Read every value below as a machine-learned estimate of what the stated method would give, not as a calculation or measurement. Some random noise has been added.

Evaluating the trap binding energy (last interstitial only, all species neutral, positive if trapped) for the complex formed when the molybdenum interstitial joins a dopant-vacancy complex of composition P3V in Si with ML-HSE06 gives 2.14 eV.
The value we adopt for the ML-r²SCAN work of separation (relaxed separated slabs minus the joined interface, per unit area, with the impurity on its preferred side) of the Ir(001)/Y₂O₃(110) stack with chlorine at an areal density of 13.9 nm^-2 between the layers (remark: not checked against measurements) is 0.93 J/m^2.
With exchange and correlation described by ML-r2SCAN+rVV10, the relaxed separation work (lower of the values for leaving the impurity on the film or on the substrate) for Sc(0001)/B-terminated ZrB₂(0001) with zirconium at 1.6 atoms per nm² between film and substrate (remark: this method has passed no lab check, and failed one on pairs that react) is 7.0 J/m^2.
Turning to an interstitial platinum atom attached to a vacant site bordered by three C in substitutional positions in Ge, the ML-HSE06 sequential binding energy (energy with which the preformed neutral cluster holds one further neutral interstitial) amounts to 3.4 eV.
